Estimates, from a fitted model

# ML-estimated energy gap [eV]; ML-estimated room-temperature thermal conductivity [W/(m K)]; ML-estimated shear modulus G [gigapascals]; ML-estimated enthalpy of formation [eV per atom]
Ag<sub>2</sub>NiSn<sub>3</sub>Se<sub>8</sub> (silver nickel tin selenide) (Fd-3m, No. 227), 0.64 0.495 17.0 -0.37
Dy<sub>3</sub>PtAg<sub>3</sub>S<sub>8</sub> (dysprosium platinum silver sulfide), 1.60 0.76 28.0 -1.3
RbHg<sub>2</sub>Br<sub>5</sub> (rubidium mercury bromide) (I4/mcm, No. 140), 3.03 0.317 6.5 -0.9
Sc0.2In1.8O3, 3.70 6.0 64 -2.1
K<sub>6</sub>Al<sub>2</sub>O<sub>5</sub> (potassium aluminum oxide), 3.80 1.64 17.3 -2.1
Mn<sub>3</sub>NbS<sub>8</sub>O<sub>5</sub>, 2.11 2.46 18.3 -1.2
ScAsO<sub>4</sub>, 5.57 9.3 75 -2.6
GdBa<sub>3</sub>AlSe<sub>6</sub> (gadolinium barium aluminum selenide), 2.61 0.67 21.3 -2.0